Estimated by a model fitted to DFT

Ni2Ge(100) (Pnma) deposited on Nb3Pt(110) (Pm-3n) by ML-predicted r2SCAN+rVV10 → W_sep 4.13 J m-2
Cs(100) (Im-3m) deposited on MoSi2(001) (I4/mmm) by ML-predicted r2SCAN+rVV10 → W_sep 0.8 J m-2